Rough figures, taken from calculations and perturbed at random

{"compound": "alpha-aluminum(III) oxide", "space_group": "R-3c", "system": "pair made of the hydrogen interstitial and a gallium dopant on an aluminum site", "method": "approximate HSE06", "remark": "some electrons of Ga_Al–H_i(-2) may be the host's own", "(2−/1−) defect level below the bottom of the conduction band [eV]": -0.08}
{"compound": "C (carbon)", "space_group": "Fd-3m", "system": "pair made of a substitutional aluminum dopant and a substitutional aluminum dopant", "method": "approximate HSE06", "(1−/0) defect level above the top of the valence band [eV]": 4.01}
{"compound": "monoclinic hafnium(IV) oxide", "system": "pair made of a titanium dopant on a hafnium site and a fluorine dopant on an oxygen site", "method": "approximate HSE06", "binding energy of the complex for (F_O-Ti_Hf)^{1+} formed from F_O^{1+} + Ti_Hf^{0} (> 0 is attractive) [eV]": 0.32}
{"compound": "wurtzite AlN", "space_group": "P63mc", "system": "O on N's site next to O on N's site", "method": "approximate HSE06", "(2−/0) defect level above the top of the valence band [eV]": 5.29}
{"compound": "low quartz (silicon(IV) oxide)", "system": "pair made of a zirconium dopant on a silicon site and a boron dopant on a silicon site", "method": "approximate HSE06", "(1−/0) defect level above the top of the valence band [eV]": 2.07}
{"compound": "tetragonal tin(II) oxide", "space_group": "P4/nmm", "system": "carbon–vacancy pair moving on the oxygen sublattice, neutral", "method": "approximate r2SCAN", "E_mig within the (0 0 1) plane [eV]": 0.87}
{"compound": "beta-Si3N4", "space_group": "P63/m", "system": "Mg on Si's site next to a vacancy of N", "method": "approximate HSE06", "binding energy of the complex for neutral defects (> 0 is attractive) [eV]": 5}
{"compound": "HfZrO4 (hafnium zirconate)", "space_group": "Pc", "system": "pair made of a hafnium vacancy defect and a tantalum dopant on a hafnium site, ordered arrangement of the alloy atoms", "method": "approximate HSE06", "remark": "the host may rearrange around Ta_Hf–v_Hf(0)", "(1−/0) defect level above the top of the valence band [eV]": 1.61}